Machine-learning estimates, not calculations

formula & method & remark & work of separation [J/m²] \\
\hline
Pm-3m TiRu(110)/Pnnm NiSb2(101) junction & estimated r²SCAN+rVV10 & - & 2.67 \\
Pm-3m Ni3Si(111)/R-3m Sb2Te3(0001) junction & estimated r²SCAN+rVV10 & this method failed a lab check: work of separation & 1.34 \\